Predictions of a model fitted to DFT for known or invented materials (not first-principles results):

When In/V site exchange in InV3 [Pm-3n] (charge: 0) is calculated with ML-DFT-r2SCAN, the formation energy of a close antisite pair is 1.11 eV.
We ran ML-DFT-PBEsol on the (111) surface of MnAlNi [P4/nmm] and found that its electron work function is 4.58 eV.
When glassy Y0.41Ge0.28Zr0.2Hf0.11O1.795 is calculated with ML-r2SCAN+rVV10 (remark: a learned potential made the glass), the density is 5.57 g cm⁻³.
We ran ML-r2SCAN+U on PrCoO3 [Pnma] (remark: 4f levels left out) and found that its predicted electronic band gap is 1.40 eV.
We ran ML-r2SCAN+rVV10 on the (121) facet of K2SiAs2 [Immm] and found that its ionization potential (IP) is 3.04 eV.
We ran ML-r2SCAN+rVV10 on glassy Si0.82Mg0.18OxNy (N/(N+O) = 0.25) (remark: a learned potential made the glass) and found that its Young modulus is 112 GPa.
When La6CaC2 [C2/m] is calculated with ML-DFT-r2SCAN, the predicted electronic band gap is 0.00 eV.
When the 4H-SiC/amorphous N0.7Mg0.3O2.05 interface is calculated with ML-r2SCAN with hybrid band edges (remark: a learned potential made the glass; this method failed a lab check), the conduction band discontinuity ΔEc (positive if higher in N0.7Mg0.3O2.05) is 1.75 eV.
We ran ML-r2SCAN+rVV10 on a CsBr (110) [Pm-3m]/AgIn5Se8 (001) [P-42m] junction, fit 2 (remark: this method failed a lab check) and found that its W_sep is 0.32 J/m².
We ran ML-r2SCAN+rVV10 on Pnnm CuSe2(010) on P-4m2 CdZnTe2(112) [zincblende (110)], fit 2 (remark: this method failed a lab check) and found that its W_sep is 0.30 J/m².
We ran ML-DFT-r2SCAN on Ga7LaGd24O48 [Cm] and found that its K0 is 142 GPa.
When CdPt3 [Pm-3m] is calculated with ML-DFT-r2SCAN, the predicted electronic band gap is 0.00 eV.